Estimates, from a fitted model

For each compound: ML-estimated energy gap [eV]; ML-estimated elastic modulus [GPa]; ML-estimated thermal conductivity [W/(m K)]
Ca₆SiGe₂ | 1.11 56 1.20
O4H9Cl2N | 5.43 19.2 1.03
Sc(AgSe)₃ | 0.86 50 0.394
Al₀.₁Ga₁.₉O₃ | 5.06 223 8.0
Mg₄.₇₅Zn₀.₂₅B₃O₉F | 5.89 162 3.97
Mn₀.₁₅Ag₀.₈₅I | 2.61 20.7 0.300
Dy₁.₆Sc₀.₄Be₂GeO₇ | 5.71 203 3.47
V₂S₅ | 0.79 62 3.46